Approximate values from a learned model for possibly hypothetical materials

We ran ML-r2SCAN on LaMg3Ga2Mo2N9 in R3c and found that its largest effective transverse piezoelectric coefficient of a clamped film is 0.93 C m⁻². We ran ML-r2SCAN on rhombohedral calcium titanium oxide (Ca₃TiO₅) in No. 160 and found that its largest effective transverse piezoelectric coefficient of a clamped film is 0.49 C m⁻².